Li2Ca2SiTe [#14], Li and Ca on each other's sites, charge: 0 by ML-r2SCAN meta-GGA -> swap energy ΔE_swap for two nearby atoms 1.08 eV
MgBeZnHgSe4 [#160], Zn and Mg on each other's sites, charge: 0 by ML-r²SCAN+rVV10 -> swap energy ΔE_swap for two nearby atoms -0.27 eV
CaRuGe2 [#191], Ge and Ru on each other's sites, charge: 0 by ML-r2SCAN meta-GGA -> swap energy ΔE_swap for two nearby atoms 1.89 eV
Zr2NiSnC [P4/mmm], Ni and Sn on each other's sites, charge: 0 by ML-r2SCAN meta-GGA -> swap energy ΔE_swap for two nearby atoms 2.77 eV
Cs4KNaFe2F12 [R-3m], Cs and K on each other's sites, charge: 0 by ML-r²SCAN+U -> swap energy ΔE_swap for two nearby atoms 1.19 eV
CdZn7Se8 [I41/a], Cd and Zn on each other's sites, charge: 0 by ML-r2SCAN meta-GGA -> swap energy ΔE_swap for two nearby atoms -0.09 eV
MgCr2O5 [Cmcm], Mg and Cr on each other's sites, charge: 0 by ML-r²SCAN+U -> swap energy ΔE_swap for two nearby atoms 0.69 eV
ordered Ge0.5Si0.5 [#216], Ge and Si on each other's sites, charge: 0 by ML-r2SCAN meta-GGA -> swap energy ΔE_swap for two nearby atoms -0.01 eV